| compound | symmetry | method | remark | result |
|---|---|---|---|---|
| two-layer HfNbSe4 | - | ML-r²SCAN+rVV10 | this method failed a lab check | work of separation 0.337 J/m2 |
| MoNi2Cu | I4/mmm, tetragonal | ML-DFT (r2SCAN) | - | unscreened plasma frequency 4.53 eV |
| monolayer GaSe on NbS2 | - | ML-r²SCAN+rVV10 with HSE06 band edges | this method failed a lab check | n-type Schottky barrier 2.46 eV |
| CuZnVO4 | R3, rhombohedral | ML-r²SCAN+U | - | static dielectric constant 10.5 |
| Li6Ac2Ce4S3O9 | P-1, triclinic | ML-r²SCAN+rVV10 | - | effective mass of electrons 2.28 m₀ |
| SrTi(PO4)2 | P3m1, trigonal | ML-DFT (r2SCAN) | - | valence-band hole effective mass 3.3 m₀ |
| La6Al4Zn9Cu12Ag4 | Cm | ML-DFT (r2SCAN) | - | ΔEf -0.27 eV/atom |
| Cd4H3I3Br2 | Aem2 | ML-r²SCAN+rVV10 | - | valence-band hole effective mass 1.42 m₀ |
| HfAl3Ag3Te4S4 | P2_1, monoclinic | ML-r²SCAN+rVV10 | - | predicted band-gap energy 1.81 eV |
| LaDy3Se6 | Ia-3, cubic | ML-hybrid DFT (HSE06) | - | static dielectric constant 13.5 |
| amorphous Sc23.2Al16.8O60 | - | ML-DFT (r2SCAN) | a learned potential made the glass | static dielectric constant 15.1 |
| Pd3Cu electrode on Al2O3 | - | ML-DFT (r2SCAN) | a learned potential made the glass | unrelaxed work of adhesion 1.13 J/m2 |